Machine-learning estimates, not calculations

At the ML-predicted r2SCAN+rVV10 level, ZrN(100)/Sr2Ge(010) (remark: this method failed a lab check: work of separation) shows a work of interfacial separation of 1.1 J m⁻².